# Properties predicted by machine learning for possibly hypothetical materials

| compound | symmetry | system | method | remark | result |
|---|---|---|---|---|---|
| Ag2SnGePd2Se2S4 | P1, no. 1 | - | ML-r²SCAN | - | electronic permittivity by r2SCAN 12.8 |
| BaZr5P6 | P-3m1 | (10-10) surface | ML-r²SCAN | - | work function 3.68 eV |
| La2ZnGe2(310) surface | P4/mbm, no. 127 | - | ML-r²SCAN | - | work function 3.22 eV |
| a-Al0.67Zr0.14Ta0.12Sc0.07O1.69 | - | - | ML-r²SCAN+rVV10 | a learned potential made the glass | Young's modulus 145 GPa |
| HgRbBe2P2 | P-1, no. 2 | - | ML-r²SCAN+rVV10 | - | formation energy -0.42 eV/atom |
| AcIrH4 | C2/c | - | ML-r²SCAN | - | predicted band gap 1.46 eV |
| La2YP3O12 | I4_1/a, no. 88 | - | ML-r²SCAN | - | mean electron effective mass 34 m_e |
| Ra3Hf2O7 | I4/mmm | - | ML-r²SCAN | - | shear modulus 68 GPa |
| Al4BiSb3 | I-42m, no. 121 | Cu(i) | an ML model of the study of a defect (r²SCAN, against HSE06's band edges) | further charges may be stable | defect's formation energy in mid-gap, under the growth that favours it 1.47 eV |
| MnCr3(IrO4)6 | P1, no. 1 | - | ML-r²SCAN+U | - | predicted band gap 0.00 eV |
| CoMo2S4 | C2/c | (001) surface | ML-r²SCAN+D4 | - | ionization energy 4.81 eV |
| Ta3Si4(110) surface | I4/mmm, no. 139 | - | ML-r²SCAN | - | surface energy 2.06 J/m2 |
| Cs6Ba2Li5Lu3Bi8 | P-1, no. 2 | - | ML-r²SCAN+rVV10 | - | shear modulus 10.4 GPa |
| Ca2Be2Pd3Pt2O14 | R-3m, no. 166 | - | ML-r²SCAN | - | static dielectric constant 11.2 |
| ZrPbSe4(010) surface | Cmc2_1, no. 36 | - | ML-r²SCAN | - | surface energy 0.09 J/m2 |
| EuMg2Al2N4 | Cm, no. 8 | - | ML-r²SCAN | - | predicted band gap 0.37 eV |
| junction between ZnxCd1−xTe (x = 0.5) and CdS1−xTex (x = 0.625), pseudomorphic on InAs(001) | - | - | ML-HSE06 + SOC | this method failed a lab check | hole barrier from the first layer into the second 0.29 eV |
| Pd(001) on top of rutile-structured ZnF2(110) | - | - | ML-r²SCAN+rVV10 with HSE06 band edges | - | electron barrier 1.85 eV |
| B (boron) | Im-3m, no. 229 | dilute limit of As doping | ML-r²SCAN | - | heat of solution from its element 2.96 eV |
| YAu contact to GaN(10-10) | - | - | ML-r²SCAN with HSE06 band edges | this method failed a lab check | electron barrier 0.84 eV |
| P63/mmc PtSn(10-11) on Fm-3m BaO(100) | - | - | ML-r²SCAN+rVV10 | this method failed a lab check | work of separation 1.20 J/m² |
| Mg4Ag3Au9S4 | P-3m1 | - | ML-r²SCAN | - | plasma frequency 3.75 eV |
| Immm Na2PtO2(011) on F-43m HfPdSn(110) | - | - | ML-r²SCAN+rVV10 | this method failed a lab check | work of separation 1.39 J/m² |
| a-TiSiOxNy (Ti:Si = 66:34, O:N = 72:28) | - | - | ML-r²SCAN | a learned potential made the glass | formation energy -2.34 eV/atom |